A machine-learned model estimated all of the following values to approximate the stated functional; they are not calculations or measurements. Some random noise has been added.

According to ML-predicted r2SCAN+rVV10, the relaxed adhesion energy (work per area to split the interface, minimized over which surface keeps the impurity) for N-ended tungsten carbide-type TaN(0001) covered first with Al at 11.8 atoms per nm² and then with Na(110) (remark: this method has passed no lab check, and failed one on pairs that react) equals 1.23 J/m2.
ML-predicted r2SCAN+rVV10 puts the separation energy per unit area (after relaxation, impurity kept on the side that minimizes the energy) for Ir(001) bonded to NaF(001) (rock salt structure) with Ti impurities at 4.3e14 cm⁻² in between (remark: this method failed a lab check: a work of adhesion's change between two substrates) at 1.44 J/m².
The entry for CuAu(101)/cuprite-type Cu2O(111) with 7.5 atoms/nm² of H between film and substrate (remark: not checked against measurements) records the ML-predicted r2SCAN work of separation as 0.74 J/m².
For reference, the ML-predicted r2SCAN+rVV10 relaxed film-substrate work of separation for the Al(001)/corundum-type Al2O3(0001) interface after the addition of 1.2e15 atoms/cm² of S (remark: this method failed a lab check: a work of adhesion's change between two substrates) is 1.09 J/m².
Applied to Ni(111) bonded to Bi2O3(-101) (bismite structure) with 11.6 atoms/nm² of O in between (remark: this method failed a lab check: a work of adhesion's change between two substrates), ML-predicted r2SCAN+rVV10 gives the relaxed separation work (lower of the values for leaving the impurity on the film or on the substrate) as about 0.67 J/m2.
For Cr(110) in contact with PbWO4(101) (scheelite structure) across an interface containing H at an areal density of 2.8 nm^-2 (remark: not checked against measurements), the separation energy per unit area (after relaxation, impurity kept on the side that minimizes the energy) at the ML-predicted r2SCAN level of theory is 0.8 J/m2.
At the ML-predicted r2SCAN+rVV10 level, the relaxed work of adhesion for Ir(111) bonded to Pt-ended PtCoO2(0001) (delafossite structure) with 1.0e15 atoms/cm² of C in between (remark: this method has passed no lab check, and failed one on pairs that react) is about 5.09 J/m².
Entry for a film of Nb(110) on C49-type HfSi2(111) with 2.6 atoms of C per square nanometre at the interface (remark: this method has passed no lab check, and failed one on pairs that react): ML-predicted r2SCAN+rVV10 work of separation = about 3.5 J/m2.
